Within an ML model of the study of adsorption in HSE06+D4 (starting from r2SCAN's structures), a (110) slab of Ga1 Ir2 Re1 (#62) is found to have a HSE06-D4 E_ad of F of -0.70 eV.
Within ML-DFT (r2SCAN), neutral V(Y) in B1 Sn1 Y3 (#221) (Y-rich conditions) is found to have a formation energy E_f of 2.98 eV.
Within ML-DFT (r2SCAN), YRh5 on GaAs(001) is found to have an areal energy density of the interface of -0.74 J/m2.
Within ML-r2SCAN with HSE06's shift, amorphous Si85B15 oxynitride with 40% N (remark: a learned potential made the glass; this method failed a lab check) is found to have a predicted optical gap E_opt from Tauc extrapolation of 5.25 eV.
Within ML-DFT (r2SCAN), a (310) slab of K3 Np1 O8 P2 (#12) is found to have a surface energy σ of 0.54 J/m2.
A (001) slab of Co4 Fe1 Ge1 Mn2 (#59) was studied in ML-RPBE, where its O adsorption energy (RPBE) equals -0.40 eV.
ordered BeZn0.75Hg0.25Se2 (#148) was studied in ML-r2SCAN+rVV10, where its predicted E_g equals 2.15 eV.
Y12Si5S28 (P3) was studied in ML-r2SCAN and r2SCAN+rVV10, where its static dielectric constant κ equals 16.4.